Approximate values from a learned model for known or invented materials:

At the ML-r2SCAN+rVV10 level, Ra$_4$In$_2$Te$_2$S$_5$ [P4/mbm, tetragonal] shows a high-frequency edge of the phonon DOS of 350 cm^-1.

At the ML-r2SCAN+rVV10 level, Zn3HgAs2S7 [R-3m] shows a high-frequency edge of the phonon DOS of 406 cm^-1.

At the ML-r2SCAN+U+rVV10 level, Cs$_2$RbCeF$_6$ [P2$_1$/c, monoclinic] shows a high-frequency edge of the phonon DOS of 416 cm^-1.

At the ML-r2SCAN+U level, Mg$_2$HfSnO$_6$ [R3, rhombohedral] shows a high-frequency edge of the phonon DOS of 755 cm^-1.

At the ML-r2SCAN meta-GGA level, RbF·H$_2$O [Pnma, orthorhombic] shows a high-frequency edge of the phonon DOS of 3510 cm^-1.

According to ML-r2SCAN meta-GGA, Sc$_3$BiO$_6$ [R$\bar{3}$, rhombohedral] has a high-frequency edge of the phonon DOS of 674 cm^-1.

At the ML-r2SCAN meta-GGA level, Al2InGaF10 [P21/m] shows a high-frequency edge of the phonon DOS of 767 cm^-1.

At the ML-r2SCAN meta-GGA level, Sr2Y4Ti5Si6O30 [P-6c2] shows a high-frequency edge of the phonon DOS of 1107 cm^-1.

At the ML-r2SCAN meta-GGA level, ordered Ga$_{0.875}$Al$_{0.125}$Sb [F$\bar{4}$3m, cubic] shows a high-frequency edge of the phonon DOS of 313 cm^-1.

According to ML-r2SCAN meta-GGA, Sr3MnP3 [P63/m] has a high-frequency edge of the phonon DOS of 328 cm^-1.

At the ML-r2SCAN meta-GGA level, CaMgGa [P-62m] shows a high-frequency edge of the phonon DOS of 265 cm^-1.

At the ML-r2SCAN+U level, Tl$_2$Ga$_3$FeNi$_3$O$_{12}$ [P$\bar{1}$, triclinic] shows a high-frequency edge of the phonon DOS of 685 cm^-1.

According to ML-r2SCAN+rVV10, Y$_2$Ag$_3$Te$_2$AuSe$_6$ [R3m, rhombohedral] has a high-frequency edge of the phonon DOS of 228 cm^-1.

At the ML-r2SCAN meta-GGA level, CaAgNbO$_4$ [Pnma, orthorhombic] shows a high-frequency edge of the phonon DOS of 880 cm^-1.

According to ML-r2SCAN meta-GGA, BaGe$_6$N$_8$ [Imm2, orthorhombic] has a high-frequency edge of the phonon DOS of 957 cm^-1.

According to ML-r2SCAN meta-GGA, ZnHgSi$_2$As$_4$ [C2/c, monoclinic] has a high-frequency edge of the phonon DOS of 412 cm^-1.

According to ML-r2SCAN meta-GGA, Y$_6$WO$_{12}$ [R$\bar{3}$, rhombohedral] has a high-frequency edge of the phonon DOS of 792 cm^-1.

At the ML-r2SCAN meta-GGA level, Ba$_9$Ac$_2$LaIr$_3$O$_{18}$ [R$\bar{3}$c, rhombohedral] shows a high-frequency edge of the phonon DOS of 595 cm^-1.

At the ML-r2SCAN meta-GGA level, AsO2F [C2/c] shows a high-frequency edge of the phonon DOS of 980 cm^-1.

At the ML-r2SCAN meta-GGA level, Mg$_2$Si$_2$AsP$_3$ [C2, monoclinic] shows a high-frequency edge of the phonon DOS of 510 cm^-1.

According to ML-r2SCAN+U, NiSn(ClO4)2 [P21/m] has a high-frequency edge of the phonon DOS of 1121 cm^-1.

At the ML-r2SCAN meta-GGA level, Yb$_3$Zn$_3$InSn$_3$ [Pm$\bar{3}$m, cubic] shows a high-frequency edge of the phonon DOS of 163 cm^-1.

At the ML-r2SCAN meta-GGA level, LaWN$_3$ [C2/c, monoclinic] shows a high-frequency edge of the phonon DOS of 1044 cm^-1.

At the ML-r2SCAN+rVV10 level, BaCaMnTe$_3$ [Pmmm, orthorhombic] shows a high-frequency edge of the phonon DOS of 227 cm^-1.

At the ML-r2SCAN meta-GGA level, CoIn$_8$ [I422, tetragonal] shows a high-frequency edge of the phonon DOS of 171 cm^-1.

At the ML-r2SCAN meta-GGA level, AuAs$_2$ [Pnnm, orthorhombic] shows a high-frequency edge of the phonon DOS of 220 cm^-1.

According to ML-r2SCAN meta-GGA, RhCu [P63/mmc] has a high-frequency edge of the phonon DOS of 262 cm^-1.

At the ML-r2SCAN+rVV10 level, CrSBr [Pmmn, orthorhombic] shows a high-frequency edge of the phonon DOS of 390 cm^-1.

At the ML-r2SCAN meta-GGA level, Cr$_7$Ge [I4/mmm, tetragonal] shows a high-frequency edge of the phonon DOS of 311 cm^-1.

At the ML-r2SCAN meta-GGA level, Zn$_3$Te$_2$S [Cc, monoclinic] shows a high-frequency edge of the phonon DOS of 313 cm^-1.

At the ML-r2SCAN+rVV10 level, TmNb$_3$MoS$_8$ [Cmcm, orthorhombic] shows a high-frequency edge of the phonon DOS of 440 cm^-1.

At the ML-r2SCAN+rVV10 level, Sr2ZrSe2Te2 [R-3m] shows a high-frequency edge of the phonon DOS of 234 cm^-1.